Estimates for ideal, clean interfaces

Compound & Method & Remark & Ideal work of separation [J/m^2] \\
\hline
CuZn(110) on SiO2(111) (α-cristobalite structure) & ML-predicted r²SCAN+rVV10 & this method failed a lab check: a work of adhesion's change between two substrates & 0.58 \\
Pd$_4$S(001)/ZnO(10$\bar{1}$0) interface & ML-predicted r²SCAN+rVV10 & this method failed a lab check: work of separation & 1.85 \\